Estimates only: a machine-learned model predicted what each named method would give, and no value below is a calculation or measurement. Some random noise has been added.

The surrogate HSE06 value of the binding energy (neutral pair relative to its separate neutral parts, positive if bound) for the 1NN complex of substitutional Cd on the Si site with Re on a host lattice site in silicon is about 0.3 eV.
Q: What is the surrogate HSE06 total cluster binding energy for the vacancy-centred BTe2V cluster in Si (Fd-3m) (remark: all defects neutral)? A: 6.6 eV.
For an interstitial Nb atom bound to a single Bi3V defect in Ge (Fd-3m), the interstitial binding energy (relative to the existing neutral cluster and a distant neutral interstitial, positive if bound) expected from surrogate HSE06 is about 0.9 eV.
The table lists the surrogate HSE06 binding energy for InGaZnO4 (P2/m) containing a single Zr interstitial and Na occupying one Ga site as nearest neighbours (remark: all defects neutral) as 5.9 eV.
As for the Nb5Si3/Ge(111) interface with an extra Au atom between lattice sites (remark: an idealized interface), the dopant segregation energy (positive if the dopant prefers the semiconductor interior to every interface site) with surrogate r2SCAN comes out at -2.5 eV.
Q: What is the surrogate HSE06 neutral-pair binding energy for Cu on the Zr sublattice with a single vanadium atom replacing Zr as its nearest neighbour in ZrO2 (P21/c)? A: 4.3 eV.
For a pair of adjacent defects in Ga2O3 comprising Sb occupying one Ga site and the Re-on-Ga substitution, the binding energy (energy released when two neutral defects form a neutral pair) at the surrogate HSE06 level of theory is about -0.5 eV.
The surrogate HSE06 data give the neutral-state binding energy for Ti substituting for Si in the first coordination shell of the Zr_Hf substitutional defect in HfSiO4 as 0.8 eV.
Checked the surrogate r2SCAN+rVV10 separation energy per unit area (after relaxation, impurity kept on the side that minimizes the energy) for the interface between Cu(001) and W5Si3(101) (W5Si3 structure) containing 0.62 ML of Zr (remark: this method has passed no lab check, and failed one on pairs that react) and got 3.79 J/m².
The surrogate r2SCAN+rVV10 result for the work of separation after relaxation of Nb(110) on Pb-ended PbTiO3(100) (tetragonal perovskite structure) with O at 1/3 monolayer coverage between them (remark: this method failed a lab check: a work of adhesion's change between two substrates) is 0.6 J/m2.
We report the surrogate HSE06 pair binding strength (energy by which the neutral pair lies below its separate neutral constituents) for H substituting for Te immediately neighbouring Sb substituting for Te in CdTe as 0.8 eV.
Evaluating the total binding energy (neutral cluster relative to all its separate neutral parts, positive if bound) for the vacancy-centred GeSb3V cluster in Si with surrogate HSE06 gives 5.27 eV.
Entry for an empty S lattice site in ZnS (F-43m) after capturing Au at an interstitial site: surrogate HSE06 pair binding energy (energy of the isolated neutral defects minus that of the neutral pair) = 5.17 eV.
Result for the nearest-neighbour configuration of a single W interstitial and Li at an interstitial site in rhombohedral LaAlO3, surrogate HSE06 level, pair stabilization energy (energy saved by combining two neutral defects into a neutral complex): about 0.9 eV.
